Estimates, from a fitted model

For each compound: ML-estimated enthalpy of formation [eV/atom]; ML-estimated volume per atom [Å³]; ML-estimated thermal expansion coefficient α [×10⁻⁶ K⁻¹]; ML-estimated total thermal conductivity [W/(m K)]
ZrSnS (zirconium tin sulfide), -1.3 20.2 11 20.1
Cu5Mo intermetallic, 0.12 12.46 13 25.3
trigonal scandium(II) chloride [P-3m1], -2.2 23.4 23 6.0
rhombohedral Ag3 O3 P1 [R3c], -1.2 13.99 17 0.81
Mg2Sn5F24, -2.8 13.24 15 3.75
Gd2Pd2S7 (gadolinium palladium sulfide), -1.2 20.0 10 3.76
rhombohedral gallium(III) hydride [R-3c], 0.18 12.80 26 5.5
Pt0.26Sn0.74O2 (platinum tin oxide), -1.6 11.56 4.8 27.2
RbSr3Br7 (rubidium strontium bromide), -2.4 34.5 32 0.63
As1 F4, -2.1 15.15 29 1.47
Ba2KMnO6 (barium potassium manganese oxide), -2.2 16.02 20 1.46
iron triiodide, -0.30 35.6 28 1.11
Y5P3, -1.4 24.0 11 4.83
VPb intermetallic, 0.07 19.88 13 4.66
CaYBr5 (calcium yttrium bromide), -2.2 34.2 22 0.95
CeAl4 intermetallic, -0.39 20.6 14 21.9